Calculated results with some random noise added

approximate HSE06 run on polar orthorhombic HfO2, F_O-V_O pair finished: charge-conserving binding energy for F_O(-1) + v_O(-2) → F_O–v_O(-3) = 1.17 eV